ML estimates for possibly hypothetical materials (not simulated directly).

| formula | symmetry | system | functional | remark | result |
|---|---|---|---|---|---|
| Ti4P3/AlGaN2(10-10) interface | - | - | ML-r²SCAN with HSE06 band edges | this method failed a lab check | electron barrier height 1.60 eV |
| Cl6I4Li2ReSc | C2/m, monoclinic | - | ML-r²SCAN+rVV10 | - | hole mass 1.89 m₀ |
| Ge2MoO7 | P21/c, monoclinic | - | ML-r²SCAN+rVV10 | - | ΔEf -1.91 eV per atom |
| glassy (Al2O3)0.669(SiO2)0.305(In2O3)0.025 | - | - | ML-r2SCAN | a learned potential made the glass | static relative permittivity 8.0 |
| Hf2Si/H-terminated diamond(110) interface | - | - | ML-r2SCAN | - | interface energy E_int 1.23 J/m² |
| Li2CuSb (lithium copper antimonide) | P4/nmm, tetragonal | - | ML-r²SCAN, without spin-orbit coupling, averaged at 300 K, over all directions | - | average hole effective mass 0.252 m₀ |
| Ba3OSTe | P21/m, monoclinic | - | ML-r²SCAN+rVV10 | - | compression modulus 33.6 GPa |
| Hf2TiSnN3 (hafnium titanium tin nitride) | P-3m1, trigonal | - | ML-r2SCAN | - | electrical resistivity at 300 K 31.1 μΩ-cm |
| film of Pb2ZrTiO6(110) [perovskite (100)] on Si(100), coincidence cell 4 | - | - | ML-r²SCAN+rVV10 | this method failed a lab check | separation work 1.64 J/m² |
| Fm-3m NbN(100) on R-3c Al2O3(11-23) | - | - | ML-r²SCAN+rVV10 with HSE06 band edges | this method failed a lab check | electron barrier height 3.79 eV |
| As4S7Sn | Pn-3m, cubic | - | ML-r²SCAN+rVV10 | without LO-TO splitting | highest optical phonon frequency at Γ 327 cm-1 |
| Al0.5625Ga0.4375N/Al0.75Ga0.25Sb on Al0.4375Ga0.5625N(0001) | - | - | ML-HSE06+SOC | this method failed a lab check | CBO (second layer relative to the first layer) -0.66 eV |
| Ag2BaCr4O14V | P-62c, hexagonal | - | ML-r²SCAN+U+rVV10 | - | shear modulus of elasticity 28.3 GPa |
| glassy (La2O3)0.562(CaO)0.438 | - | - | ML-r2SCAN | a learned potential made the glass | static relative permittivity 22.9 |
| MgScHfN3 | C2/m | - | ML-r2SCAN | - | estimated band gap Eg 0.92 eV |
| BiNbO3(O2) | P21/c | Sn on Bi's site | ML-HSE06 | further charges may be stable | acceptor ionization energy (0/-) 0.91 eV |
| Ba2ScGaTe5 (barium scandium gallium telluride) | I4cm, tetragonal | - | ML-r²SCAN and r²SCAN+rVV10 | - | total (electronic + ionic) dielectric constant 17.0 |
| ordered Cd0.75Hg0.25GeO3 | P1, triclinic | Sb_Ge | ML-r²SCAN with HSE06 band edges | further charges may be stable | acceptor ionization energy (0/-) 2.84 eV |
| GaN4PSr2 | I-4, tetragonal | - | ML-r2SCAN | without LO-TO splitting | highest optical phonon frequency at Γ 918 cm-1 |
| AgTa4Se8 | P63/mmc | (0001) surface | ML-r2SCAN | - | OH adsorption energy (r2SCAN) 0.62 eV |
| amorphous Fe82P14Co4 | - | - | ML-r2SCAN | a learned potential made the glass | mass per unit volume 7.33 g/cc |
| P6S25Si5 | R-3, rhombohedral | Si_i | ML-DD-RSH-CAM | further charges may be stable | acceptor ionization energy (0/-) 3.20 eV |
| glassy Si0.66Al0.17Y0.17O0.66N0.78 | - | - | ML-r²SCAN+rVV10 | a learned potential made the glass | mass per unit volume 3.38 g/cc |
| CaSiO3 | Imma | (001) surface, from the bulk band edges | ML-r2SCAN | - | ionization potential 6.85 eV |
| glassy (Y2O3)0.423(WO3)0.262(In2O3)0.115(GeO2)0.2 | - | - | ML-r²SCAN with HSE06's shift | a learned potential made the glass; this method failed a lab check | estimated Tauc optical gap 4.34 eV |
| glassy (CaO)0.788(Al2O3)0.212 | - | - | ML-r²SCAN+rVV10 | a learned potential made the glass | Young's modulus (Y) 83 GPa |
| Fr2CaMnF6 | Fm-3m | - | ML-r²SCAN+U | - | hole mass 19.6 m₀ |
| Ac3SiS2 | Pmma | - | ML-r²SCAN+D4 | - | compression modulus 64 GPa |
| SrAsCuSe3 | P21/m | As and Sr on each other's sites, charge: 0 | ML-r²SCAN+rVV10 | - | defect formation energy E_form of a closely spaced antisite pair 1.31 eV |
| TiGeO4 | F-43m | N on O's site | ML-HSE06 | further charges may be stable | acceptor ionization energy (0/-) 3.05 eV |
| Mg-Al compound Mg4Al5 | P63/mmc, hexagonal | - | ML-r2SCAN | - | compression modulus 60 GPa |
| Bi2NiSnO6 (bismuth nickel tin oxide) | P21/c, monoclinic | - | ML-r2SCAN | - | estimated band gap Eg 2.50 eV |